- Mg3Se2S (space group Cc), lithium incorporated on the magnesium sublattice (Li_Mg): ML-r2SCAN+rVV10 with HSE06 band edges (remark: further charges may be stable) (−/0) charge transition level above the VBM 1.25 eV
- Li2Mg2(SO4)3 (space group Pbcn), Sb on O's site: ML-r2SCAN with HSE06 band edges (remark: further charges may be stable) (−/0) charge transition level above the VBM 4.70 eV
- Sr2H2S (space group P-3m1), palladium incorporated on the hydrogen sublattice (Pd_H): ML-r2SCAN with HSE06 band edges (remark: further charges may be stable) (−/0) charge transition level above the VBM 2.03 eV
- ZnBeGe2As4 (space group I-4), oxygen incorporated on the arsenic sublattice (O_As): ML-r2SCAN with HSE06 band edges (remark: further charges may be stable) (−/0) charge transition level above the VBM 0.38 eV
- GeTi (space group P-1), Al on Ti's site: ML-HSE06 (remark: further charges may be stable) (−/0) charge transition level above the VBM 0.19 eV
- UCrNiO7 (space group Cm), Co on Ni's site: ML-r2SCAN with HSE06 band edges (remark: further charges may be stable) (−/0) charge transition level above the VBM 2.76 eV
- AgZn2GaS4 (space group I-42m), Bi on S's site: ML-DD-RSH-CAM (remark: further charges may be stable) (−/0) charge transition level above the VBM 2.07 eV
- Mg7Sr4LiON7 (space group P3m1), vacancy on the nitrogen sublattice (V_N): ML-r2SCAN with HSE06 band edges (remark: further charges may be stable) (−/0) charge transition level above the VBM 3.10 eV
- Pt2PdMgO6 (space group Cmmm), carbon incorporated on the oxygen sublattice (C_O): ML-r2SCAN with HSE06 band edges (remark: further charges may be stable) (−/0) charge transition level above the VBM 0.96 eV
- Cs2H3AsSeO8 (space group P-1), Er substitutional on H: ML-r2SCAN with HSE06 band edges (remark: further charges may be stable; 4f levels left out) (−/0) charge transition level above the VBM 4.81 eV
- ScSb (space group F-43m), C on Sb's site: ML-r2SCAN+rVV10 with HSE06 band edges (remark: further charges may be stable) (−/0) charge transition level above the VBM 0.24 eV
- Cu2CdSnS4 (space group Pmn21), N on S's site: ML-r2SCAN with HSE06 band edges (remark: further charges may be stable) (−/0) charge transition level above the VBM 0.43 eV
- BTaO4 (space group P2/c), vacancy on the tantalum sublattice (V_Ta): ML-HSE06 (remark: further charges may be stable) (−/0) charge transition level above the VBM 1.94 eV
- Ir2Ca3Si3O12 (space group Ia-3d), antisite iridium on the calcium sublattice (Ir_Ca): ML-r2SCAN with HSE06 band edges (remark: further charges may be stable) (−/0) charge transition level above the VBM 2.32 eV
- AlGeP (space group P3m1), carbon incorporated on the phosphorus sublattice (C_P): ML-r2SCAN with HSE06 band edges (remark: further charges may be stable) (−/0) charge transition level above the VBM 0.05 eV
- Cs2HfO4 (space group C2/c), vacancy on the cesium sublattice (V_Cs): ML-HSE06 (remark: further charges may be stable) (−/0) charge transition level above the VBM 0.89 eV
- SeO3 (space group R-3c), vacancy on the oxygen sublattice (V_O): ML-HSE06 (remark: further charges may be stable) (−/0) charge transition level above the VBM 1.88 eV
- Bi3InO6 (space group R-3), Fe on In's site: ML-HSE06 (remark: further charges may be stable) (−/0) charge transition level above the VBM 2.17 eV
- Sr2BaAs2 (space group P-3m1), arsenic interstitial (As_i): ML-r2SCAN+rVV10 with HSE06 band edges (remark: further charges may be stable) (−/0) charge transition level above the VBM 1.10 eV
- AgScBaSe3 (space group Cmcm), vacancy on the silver sublattice (V_Ag): ML-r2SCAN+rVV10 with HSE06 band edges (remark: further charges may be stable) (−/0) charge transition level above the VBM 0.00 eV
- Ag6CaSr2Ba3Se6F6 (space group R3m), vacancy on the silver sublattice (V_Ag): ML-HSE06 (remark: further charges may be stable) (−/0) charge transition level above the VBM 0.07 eV
- Ga4SbAs3 (space group P-43m), magnesium incorporated on the gallium sublattice (Mg_Ga): ML-HSE06 (remark: further charges may be stable) (−/0) charge transition level above the VBM 0.03 eV
- GaCdLa3S7 (space group P6_3), zirconium incorporated on the lanthanum sublattice (Zr_La): ML-r2SCAN with HSE06 band edges (remark: further charges may be stable) (−/0) charge transition level above the VBM 2.66 eV
- Sc3LuO6 (space group Ibca), antisite oxygen on the lutetium sublattice (O_Lu): ML-r2SCAN with HSE06 band edges (remark: further charges may be stable) (−/0) charge transition level above the VBM 1.76 eV